Calculated results with some random noise added

BN in F-43m, As migration by the interstitial mechanism, zinc-blende, charge +5 | approximate HSE (remark: In r2SCAN a form with the displaced host atom further from the guest, or the host further rearranged, lies up to 1.0 eV below the lowest compact form) | 3D migration energy barrier E_m 7.01 eV
scandium sesquioxide in Ia-3, diffusion of interstitial Na, bixbyite, +1 charge state | approximate r²SCAN | 3D migration energy barrier E_m 1.07 eV
calcium difluoride in Fm-3m, diffusion of interstitial Au, fluorite-type, +1 charge state | approximate r²SCAN | 3D migration energy barrier E_m 0.93 eV
magnesium monoxide in Fm-3m, migration of the Ni_Mg–V_Mg pair, rock-salt, -2 charge state, unpaired electrons: 2 | approximate r²SCAN | 3D migration energy barrier E_m 1.82 eV